Estimated by a model fitted to DFT

* Pm-3m SrHg(110) on R-3m Ba3P2O8(0001): ML-r²SCAN+rVV10 (remark: this method failed a lab check: work of separation) interface separation energy 0.47 J m⁻²
* Fd-3m LuIr2(110) on P4/mbm Hf3Ge2(110): ML-r²SCAN+rVV10 interface separation energy 5.08 J m⁻²
* Mo2C(111) grown on Ni3B(001): ML-r²SCAN+rVV10 interface separation energy 4.71 J m⁻²
* HoTl(100) grown on TiAl(110): ML-r²SCAN+rVV10 interface separation energy 2.61 J m⁻²
* β-Co(111) grown on SrGa4(103): ML-r²SCAN+rVV10 interface separation energy 2.78 J m⁻²
* HfRu(111) grown on ZnTiO3(0001): ML-r²SCAN+rVV10 (remark: this method failed a lab check: work of separation) interface separation energy 2.6 J m⁻²
* HfB2(10-11) grown on SiC(100) [F-43m]: ML-r²SCAN+rVV10 (remark: this method failed a lab check: work of separation) interface separation energy 4.92 J m⁻²
* Pm-3m Pd3Sn(111) on Pm-3m PrHg(110): ML-r²SCAN+rVV10 interface separation energy 2.52 J m⁻²
* RbH(110) grown on InGaN2(100) [wurtzite (11-20)]: ML-r²SCAN+rVV10 interface separation energy 1.2 J m⁻²
* P-3m1 Sm2O2S(0001) on Pnma SrGd2O4(001): ML-r²SCAN+rVV10 interface separation energy 1.24 J m⁻²
* P6/mmm AlB2(10-11) on Pnma PdGe(111): ML-r²SCAN+rVV10 interface separation energy 2.18 J m⁻²
* VH2(111) grown on Pd4Se(110): ML-r²SCAN+rVV10 interface separation energy 2.77 J m⁻²
* tetragonal YSi2(103) grown on ZnAs2(010): ML-r²SCAN+rVV10 (remark: this method failed a lab check: work of separation) interface separation energy 0.69 J m⁻²
* TaN(10-10) [P-6m2] grown on NbIr3(111): ML-r²SCAN+rVV10 interface separation energy 2.59 J m⁻²
* PrCd(110) grown on TaN(11-20) [P-62m]: ML-r²SCAN+rVV10 interface separation energy 2.46 J m⁻²
* GaSb(110) grown on ZrS3(001): ML-r²SCAN+rVV10 interface separation energy 0.33 J m⁻²